Estimates, from a fitted model

ML-estimated specific resistance of hexagonal KCd9Pd2 [P6/mmm] at 300 K: 18.8 μΩ cm